Output of a DFT surrogate for possibly hypothetical materials.

Calculations on trigonal Mg6 Mo18 Ta3 Ti6 Zr8 (#156) with ML-DFT (r2SCAN) yield a universal elastic anisotropy (A$_U$) of 0.34.

With ML-DFT (r2SCAN), we obtain for tetragonal Mg1 Pd5 Sn2 (#139) a universal elastic anisotropy (A$_U$) of 1.65.

With ML-DFT (r2SCAN), we obtain for tetragonal Co1 Ge2 Mn1 Th1 (#119) a universal elastic anisotropy (A$_U$) of 0.141.

With ML-DFT (r2SCAN), we obtain for rhombohedral Ag1 Ga8 Zr2 (#160) a universal elastic anisotropy (A$_U$) of 0.29.

With ML-DFT (r2SCAN), we obtain for BaSc3(BS3)4 (R32) a universal elastic anisotropy (A$_U$) of 1.83.

Calculations on cubic Al1 Ca1 Cu1 Li1 (#216) with ML-DFT (r2SCAN) yield a universal elastic anisotropy (A$_U$) of 1.11.

Calculations on tetragonal Ir4 Ru1 Y5 (#123) with ML-DFT (r2SCAN) yield a universal elastic anisotropy (A$_U$) of 0.160.

Calculations on monoclinic Ir1 Pt1 Te4 (#12) with ML-r²SCAN+rVV10 yield a universal elastic anisotropy (A$_U$) of 1.38.